Values estimated by a neural network (not simulated directly).

Ba2LuZrSi2F19 (P-1) / an ML model of an optimally tuned hybrid with spin-orbit coupling / predicted energy gap: 11.2 eV